Machine-learning estimates, not calculations

P6̄m2 WN (101̄0) covered by P4/nmm ZrS (001) was studied in surrogate r2SCAN+rVV10, where its work of separation W_sep equals 1.68 J/m^2. Im-3m W(110) on P4/mmm FePt(001) was studied in surrogate r2SCAN+rVV10, where its work of separation W_sep equals 5.73 J/m^2. Within surrogate r2SCAN+rVV10, P4/nmm LaCuOS (001) covered by P4/mmm MnAl (001) (remark: this method failed a lab check: work of separation) is found to have a work of separation W_sep of 2.35 J/m^2. P4/mmm TiAl (110) covered by Pm3̄m LaPd₃ (110) was studied in surrogate r2SCAN+rVV10, where its work of separation W_sep equals 3.56 J/m^2. Within surrogate r2SCAN+rVV10, I4/mcm V₅Si₃ (110) covered by Fm3̄m HfC (100) is found to have a work of separation W_sep of 3.89 J/m^2. Within surrogate r2SCAN+rVV10, P3121 BiPO4(10-10) on Fm-3m CdO(100) is found to have a work of separation W_sep of 0.92 J/m^2. Within surrogate r2SCAN+rVV10, P6₃/mmc Ti (0001) covered by Pm3̄m YB₆ (110) is found to have a work of separation W_sep of 4.53 J/m^2. Cmcm Pd₃Te₂ (010) covered by Fm3̄m Co (100) was studied in surrogate r2SCAN+rVV10, where its work of separation W_sep equals 2.71 J/m^2. Within surrogate r2SCAN+rVV10, P4/nmm LaCuOSe (100) covered by P6₃/mmc Os (0001) (remark: this method failed a lab check: work of separation) is found to have a work of separation W_sep of 1.88 J/m^2. Within surrogate r2SCAN+rVV10, R-3m KYS2(0001) on R-3m NaErS2(0001) is found to have a work of separation W_sep of 1.38 J/m^2. Within surrogate r2SCAN+rVV10, C2/m As₂Te₃ (001) covered by R3̄m RbYS₂ (0001) is found to have a work of separation W_sep of 0.32 J/m^2. R3̄m NaLuS₂ (0001) covered by Fm3̄m HoS (100) was studied in surrogate r2SCAN+rVV10 (remark: this method failed a lab check: work of separation), where its work of separation W_sep equals 0.55 J/m^2. Within surrogate r2SCAN+rVV10, P4₂/mnm TiO₂ (100) covered by Cmcm ZrSi₂ (001) (remark: this method failed a lab check: work of separation) is found to have a work of separation W_sep of 1.28 J/m^2. Within surrogate r2SCAN+rVV10, Ibam Ti6Ge5(110) on P-3c1 Mg4Nb2O9(0001) (remark: this method failed a lab check: work of separation) is found to have a work of separation W_sep of 0.86 J/m^2. Within surrogate r2SCAN+rVV10, I4₁/a SrMoO₄ (001) covered by Amm2 BaTiO₃ (010) is found to have a work of separation W_sep of 0.92 J/m^2. Cc Cu₂GeSe₃ (010) covered by P4̄m2 Ga₂AsP (112) [zincblende (110)] was studied in surrogate r2SCAN+rVV10, where its work of separation W_sep equals 1.52 J/m^2. Within surrogate r2SCAN+rVV10, I4̄2d ZnSnAs₂ (110) covered by I4̄2m V₃S (101) (remark: this method failed a lab check: work of separation) is found to have a work of separation W_sep of 2.32 J/m^2. P4/nmm SnO (001) covered by R3̄m KPrO₂ (0001) was studied in surrogate r2SCAN+rVV10, where its work of separation W_sep equals 0.23 J/m^2. I4/mmm TiGa3(001) on R-3m MoB2(10-11) was studied in surrogate r2SCAN+rVV10, where its work of separation W_sep equals 3.99 J/m^2. Within surrogate r2SCAN+rVV10, P4/nmm PbClF (001) covered by I4/mmm WSi₂ (101) (remark: this method failed a lab check: work of separation) is found to have a work of separation W_sep of 0.3 J/m^2. Within surrogate r2SCAN+rVV10, R3̄m KErTe₂ (112̄0) covered by Fm3̄m ScS (100) (remark: this method failed a lab check: work of separation) is found to have a work of separation W_sep of 0.6 J/m^2. P3̄m1 Pr₂O₂S (0001) covered by P2/c GdTaO₄ (010) was studied in surrogate r2SCAN+rVV10, where its work of separation W_sep equals 1.29 J/m^2. Within surrogate r2SCAN+rVV10, Fd3̄m MgAl₂O₄ (100) covered by Pm3̄m Ti₃AlN (100) (remark: this method failed a lab check: work of separation) is found to have a work of separation W_sep of 2.45 J/m^2. Within surrogate r2SCAN+rVV10, R3̄c AlF₃ (0001) covered by Fm3̄m Na₂S (111) is found to have a work of separation W_sep of 1.02 J/m^2.